# Output of a DFT surrogate for possibly hypothetical materials

When ScSiP3O11 (No. 1) is calculated with ML-r²SCAN+U, the bulk modulus B0 is 65 GPa.
We ran ML-r2SCAN on MnCrCo2Si4Sn4 (No. 115) and found that its bulk modulus B0 is 106 GPa.